monoclinic strontium germanate (11-1) deposited on rhombohedral alumina (11-23), lattice match 2
functional: ML-r2SCAN+rVV10 with HSE06 band edges
valence offset (film less substrate): -0.47 eV

1L zirconium nitride chloride/nickel disilicide (111)
functional: ML-r2SCAN+rVV10
unrelaxed work of separation: 0.27 J/m²